Compound; Symmetry; System; Functional; Remark; Result
(100) Gd2Mn2O7 surface; Fd-3m; from the bulk band edges; ML-r2SCAN+U+rVV10; -; IP 5.23 eV
FeB-structured TiSi(110) with a Pb(111) overlayer; -; -; ML-r2SCAN+rVV10; this method failed a lab check; separation work 1.21 J/m^2
(100) TiW2O6 surface; P4_2/mnm; -; ML-r2SCAN; -; specific surface energy 1.44 J/m^2
NiPd2Pt3; C2/c; -; ML-r2SCAN; -; shear elastic modulus 70 GPa
β-Ga2O3/β-Al1.25Ga0.75O3 on β-Ga2O3(−201); -; -; an ML model of a dielectric-dependent hybrid+SOC; this method failed a lab check; VBO (β-Ga2O3 − β-Al1.25Ga0.75O3) 0.27 eV
amorphous Ta0.8In0.2O2.3 on 4H-SiC; -; -; ML-r2SCAN with hybrid band edges; "a learned potential made the glass; this method failed a lab check"; conduction-band offset ΔEc (Ta0.8In0.2O2.3 minus 4H-SiC) 0.19 eV
Ba2Sr2O(O2)3; Pmma; -; ML-r2SCAN; -; compression modulus 74 GPa
(211) CaLa3P4 surface; Pm-3m; -; ML-RPBE; -; hydrogen adsorption energy calculated with the RPBE functional -0.53 eV
Cu5O2(AsO4)2; P-1; -; ML-r2SCAN+U+rVV10; -; shear elastic modulus 39.6 GPa
film of ZnO(10-10) (P6_3mc) on CsAu(110) (Pm-3m); -; -; ML-r2SCAN+rVV10; this method failed a lab check; ideal work of separation (W_sep) 0.89 J/m^2
Ta9VO25; I-4; titanium at the tantalum position (Ti_Ta), optimal growth conditions for forming the defect; ML-r2SCAN with HSE06 band edges; further charges may be stable; formation energy ΔEf with the Fermi level at the center of the bandgap 0.64 eV
ZnGaAsS; Aem2; Zn_Ga + Ga_Zn antisite pair, charge: 0; ML-r2SCAN; -; swap energy ΔE_swap for two nearby atoms 0.55 eV